Machine-learning estimates, not calculations

[ML-r2SCAN+rVV10] rhombohedral RbTmO2(10-14) covered by tetragonal CuGaS2(110): work of separation per unit area = 0.76 J/m^2
[ML-r2SCAN+rVV10] antifluorite Be2C(111) covered by hexagonal MnTe(0001): work of separation per unit area = 0.37 J/m^2